# Approximate values from a learned model for real and hypothetical materials

When Cs on F's site in CsKCdF4 (space group I4mm) (in the growth that favours it most) is calculated with ML-r²SCAN with HSE06 band edges (remark: further charges may be stable), the formation energy with Fermi level in mid gap is 1.4 eV. When Sb vacancy in Mg3Ni2Sb2Te2Se3 (space group P213) (in the growth that favours it most) is calculated with ML-r²SCAN with HSE06 band edges (remark: further charges may be stable), the formation energy with Fermi level in mid gap is 1.8 eV. When the Ba_Ca defect in B₆CaO₁₈Sr₆Zr (space group R3̄, no. 148) (at the chemical potential limit most favorable to the defect) is calculated with ML-r²SCAN with HSE06 band edges (remark: further charges may be stable), the formation energy with Fermi level in mid gap is 0.7 eV. We ran ML-r²SCAN with HSE06 band edges on the Hᵢ defect in ordered Ga₀.₇₅Al₀.₂₅As (space group P4̄3m, no. 215) (at the chemical potential limit most favorable to the defect) (remark: further charges may be stable) and found that its formation energy with Fermi level in mid gap is 2.2 eV. We ran an ML model of the study of a defect (r²SCAN+rVV10, against HSE06's band edges) on the Zn_W defect in tungsten disulphide (space group P6₃/mmc, no. 194) (remark: further charges may be stable) and found that its defect's formation energy in mid-gap, under the growth that favours it is 3.0 eV. When Li on Mg's site in SrMg2S3 (space group P-3m1) (in the growth that favours it most) is calculated with ML-r²SCAN with HSE06 band edges (remark: further charges may be stable), the formation energy with Fermi level in mid gap is -0.4 eV. When the Oᵢ defect in O₁₂Sm₆W (space group R3̄, no. 148) is calculated with an ML model of the study of a defect (r²SCAN, against HSE06's band edges) (remark: further charges may be stable), the defect's formation energy in mid-gap, under the growth that favours it is 1.4 eV. We ran ML-r²SCAN with HSE06 band edges on the Clᵢ defect in gallium oxychloride (space group Pmmn, no. 59) (at the chemical potential limit most favorable to the defect) (remark: further charges may be stable) and found that its formation energy with Fermi level in mid gap is 3.1 eV.